These calculated values have been blurred a little, so none is exact

We ran approximate HSE06 on Ga on Al's site next to a vacancy of N in wurtzite AlN and found that its binding energy of the complex formed via Ga_Al(0) + v_N(-1) → Ga_Al–v_N(-1) is 1 eV.

We ran approximate HSE06 on the Si_i defect and a single Bi atom replacing Si side by side in silicon and found that its complex binding energy, Bi_Si(+1) + Si_i(0) → Bi_Si–Si_i(+1) is -0.24 eV.

We ran approximate HSE06 on the Ga_Si-P_Si complex in α-quartz SiO2 and found that its binding energy for all-neutral constituents is 6.36 eV.

When a Cl atom occupying a C site beside Al in place of one Si atom in 4H-SiC (P63mc) is calculated with approximate HSE06, the binding energy (positive if they attract) (Al_Si(-1) + Cl_C(+1) → Al_Si–Cl_C(0)) is 0.88 eV.